Surrogate-model predictions

1. Fd-3m HfW2(100) on P4/mmm CoPt(101): ML-estimated r2SCAN+rVV10 W_sep 4.49 J/m²
2. P63/mmc Cr2AlC(0001) on Pnma SrIn2O4(100): ML-estimated r2SCAN+rVV10 (remark: this method failed a lab check: work of separation) W_sep 3.46 J/m²
3. VB2(10-11) with a CoPt(001) overlayer: ML-estimated r2SCAN+rVV10 W_sep 4.73 J/m²
4. TaB2(10-11) with a FeNi3(110) overlayer: ML-estimated r2SCAN+rVV10 W_sep 3.77 J/m²
5. Rh(001) on HfC(001) (rock salt structure): ML-estimated r2SCAN+rVV10 (remark: this method has passed no lab check, and failed one on pairs that react) W_sep 3.87 J/m²
6. Dy(0001) with a CoGe(100) overlayer: ML-estimated r2SCAN+rVV10 W_sep 3.47 J/m²
7. Ga4GeO8(001) with a Xe(100) overlayer: ML-estimated r2SCAN+rVV10 W_sep 0.23 J/m²
8. Ni3Ge(100) with a TbAs(100) overlayer: ML-estimated r2SCAN+rVV10 W_sep 2.93 J/m²
9. Ba3P4(010) with a FeCo(110) overlayer: ML-estimated r2SCAN+rVV10 (remark: this method failed a lab check: work of separation) W_sep 1.54 J/m²
10. CaHCl(001) with a Ta2C(0001) overlayer: ML-estimated r2SCAN+rVV10 (remark: this method failed a lab check: work of separation) W_sep 0.41 J/m²
11. Mo(110) on NbSi2(11−21) (C40 structure): ML-estimated r2SCAN+rVV10 (remark: this method has passed no lab check, and failed one on pairs that react) W_sep 4.44 J/m²
12. P63/mmc Os(10-11) on Fddd TiGe2(001): ML-estimated r2SCAN+rVV10 W_sep 5.15 J/m²